Calculated results with some random noise added

At the approximate HSE06 level, the F_O-Hf_Si associate in low quartz (silica) shows a binding energy E_b ((F_O–Hf_Si) (q = -1) from F_O (q = -1) + Hf_Si (q = 0), positive if bound) of 0.95 eV. At the approximate HSE06 level, F on O's site next to S on O's site in beta-Ga2O3 in C2/m (remark: the host may rearrange around F_O–S_O(+5); F_O–S_O(+5) may not be converged; S_O(+4) may not be converged; the host may rearrange around S_O(+4)) shows a binding energy E_b ((F_O–S_O) (q = +5) from F_O (q = +1) + S_O (q = +4), positive if bound) of -1.21 eV. At the approximate HSE06 level, the C_Al-Zn_Al associate in α-alumina in R-3c shows a binding energy E_b ((C_Al–Zn_Al) (q = +3) from C_Al (q = +2) + Zn_Al (q = +1), positive if bound) of 0.14 eV. At the approximate HSE06 level, the Be_Si-P_Si associate in 4H-silicon carbide shows a binding energy E_b ((Be_Si–P_Si) (q = -1) from Be_Si (q = -2) + P_Si (q = +1), positive if bound) of 0.99 eV. At the approximate HSE06 level, Mg on Hf's site next to Ti on Hf's site in HfZrO4 in Pc (an ordered alloy) shows a binding energy E_b ((Mg_Hf–Ti_Hf) (q = -4) from Mg_Hf (q = -2) + Ti_Hf (q = -2), positive if bound) of -0.87 eV. According to approximate HSE06, the Be_Al-Zn_Al associate in wurtzite aluminum nitride in P6₃mc has a binding energy E_b ((Be_Al–Zn_Al) (q = -2) from Be_Al (q = -1) + Zn_Al (q = -1), positive if bound) of -0.86 eV. According to approximate HSE06, the As_Ga-Zn_Ga associate in cubic gallium arsenide has a binding energy E_b ((As_Ga–Zn_Ga) (q = +1) from As_Ga (q = +2) + Zn_Ga (q = -1), positive if bound) of 0.31 eV. At the approximate HSE06 level, a vacancy of In next to interstitial H in InGaZnO4 in P2/m (an ordered alloy) (remark: the host may rearrange around v_In–H_i(0); the host may rearrange around v_In(0)) shows a binding energy E_b (neutral defects, positive if bound) of 2.81 eV. At the approximate HSE06 level, the S_O-Nᵢ associate in monoclinic hafnium oxide (remark: S_O–N_i(-3) may not be converged; S_O–N_i can rearrange into a lower defect; N_i(-3) can rearrange into a lower defect; the host may rearrange around N_i(-3); N_i can rearrange into a lower defect; a level of S_O–N_i may be missing) shows a binding energy E_b ((S_O–Nᵢ) (q = -3) from S_O (q = 0) + Nᵢ (q = -3), positive if bound) of 0.63 eV. According to approximate HSE06, the Au_Si-Fᵢ associate in silicon-I has a binding energy E_b ((Au_Si–Fᵢ) (q = +1) from Au_Si (q = 0) + Fᵢ (q = +1), positive if bound) of 0.73 eV. At the approximate HSE06 level, Mg on In's site next to interstitial F in bixbyite In2O3 in Ia-3 (remark: Mg_In–F_i can rearrange into a lower defect; F_i can rearrange into a lower defect) shows a binding energy E_b ((Mg_In–Fᵢ) (q = -2) from Mg_In (q = -1) + Fᵢ (q = -1), positive if bound) of 0.27 eV. According to approximate HSE06, the S_P-Se_P associate in cubic indium phosphide in F-43m has a binding energy E_b (E_F at midgap, positive if bound) of 0 eV. At the approximate HSE06 level, the Cl_S-Hᵢ associate in tungstenite (tungsten disulfide) in P6₃/mmc shows a binding energy E_b ((Cl_S–Hᵢ) (q = 0) from Cl_S (q = 0) + Hᵢ (q = 0), positive if bound) of 1.16 eV.